| crystal | space group | functional | energy separation between the two highest valence bands [eV] |
|---|---|---|---|
| Ba11InSb9 | Iba2 | ML-r2SCAN+rVV10 | 0.007 |
| Sr2ScInS4 | P2/m | ML-r2SCAN+rVV10 | 1.926 |
| CsMgGaF6 | Imma | ML-r²SCAN | 0.007 |
| K2SnW3O12 | R-3m | ML-r²SCAN | 0.005 |
| LiHC2O2 | P-1 | ML-r²SCAN | 0.086 |
| ZnTeO3 | P-1 | ML-r²SCAN | 0.041 |
| Ag2MgSnS4 | I-42m | ML-r2SCAN+rVV10 | 0.004 |
| Ba3Mo2N6 | P3c1 | ML-r²SCAN | 0.013 |
| KCoZnH6 | P312 | ML-r²SCAN | 0.021 |
| C14H6Ag2N2O10U | P-1 | ML-r2SCAN+rVV10 | 0.028 |
| AgH14C18N3O5 | P21/c | ML-r2SCAN+rVV10 | 0.009 |
| CsCdGdP2O8 | P-1 | ML-r²SCAN | 0.003 |
| In2WO6 | P42/mnm | ML-r²SCAN | 0.190 |
| FeB2S4O16 | P-1 | ML-r2SCAN+rVV10 | 0.998 |
| Ba3Sr2Ta2CN8 | Cc | ML-r²SCAN | 0.002 |
| CaV2Se6 | C222 | ML-r²SCAN | 0.232 |
| SrCuO2Br | Cmcm | ML-r²SCAN | 0.050 |
| Fr3Cu3As2 | R-3m | ML-r2SCAN+rVV10 | 0.021 |
| AgPtIrS4 | Imma | ML-r²SCAN | 0.016 |
| K3TeF | Pm-3m | ML-r²SCAN | 0.000 |
| Cs2LiLaF6 | Fm-3m | ML-r²SCAN | 0.000 |
| YBi2P3Pb2S11 | P-1 | ML-r2SCAN+rVV10 | 0.022 |
| Si3Sn2O10 | Cmm2 | ML-r²SCAN | 0.153 |
| C10H13LuO | P21 | ML-r2SCAN+rVV10 | 0.001 |